Estimated by a model fitted to DFT

[ML-predicted HSE06] ferroelectric orthorhombic hafnium oxide, carbon-silicon pair (C_{Hf}–Si_{Hf}): pairing energy for neutral pair from neutral constituents (> 0 is attractive) = 1.23 eV